# Approximate values from a learned model for materials that may not exist (not first-principles results)

At the ML-r2SCAN+rVV10 level, C7H3N4Cl (Pbcn) shows a conduction-band density-of-states effective mass of 6.1 m0.
According to ML-r²SCAN, La3IrGa3 (C2/m) has an interband ε_2 at 1 eV of 34.1.
At the ML-r²SCAN level, Pd14IrZr (P4/mmm) shows an E_coh (SOC) of 4.56 eV atom⁻¹.
According to ML-r²SCAN, BaNdZn2Pd2 (P-3m1) has an energy of the lowest plasmon mode of 9.5 eV.
According to ML-r2SCAN+rVV10, Ag2Ga2SSe3 (C2) (for T = 300 K) has a C_V/V of 1.65 MJ/(m³ K).
At the ML-r²SCAN level, ZrNi2Cu (Pmmn) shows a universal elastic anisotropy (A_U) of 0.60.
At the ML-r²SCAN level, Mo2GaB2 (Pmmn) shows a largest principal value of ω_p of 5.03 eV.
According to ML-HSE06, K4GaSb8Au3 (P2_1/c) has a theoretical density of 5.81 g cm⁻³.